compound; space group; system; method; remark; result
Bi2TeO6; Aea2; -; ML-PBE0; -; optical dielectric constant 4.75
amorphous Al69Hf31 oxynitride with 45% N; -; -; ML-r²SCAN with HSE06's shift; "a learned potential made the glass; this method failed a lab check"; estimated optical band gap (Tauc) 3.98 eV
amorphous Fe0.85Zr0.09B0.06; -; -; ML-r2SCAN; a learned potential made the glass; mass density 7.46 g/cm^3
ordered Mg0.5Cd0.5Te0.5Se0.5; R3m; Li_Mg center; ML-HSE06; further charges may be stable; ε(0/−) − Ev 0.07 eV
Cu host with Ti solute at T = 900 K; -; -; ML-r2SCAN; -; segregation free energy at grain boundaries (ΔF_seg) -0.42 eV
(0 0 1)-oriented HfCrCuS4 surface; Pbam; from the bulk band edges; ML-r2SCAN; -; E_vac − E_VBM 5.50 eV
Hg0.6875Mg0.3125Se/In0.9375Al0.0625As0.5Sb0.5 interface on Al0.8125Ga0.1875Sb(001); -; -; ML-HSE06+SOC; this method failed a lab check; band offset VBM(first layer) − VBM(second layer) -0.86 eV
LaNdCuHfO6; P21; -; ML-HSE06; -; optical dielectric constant 4.45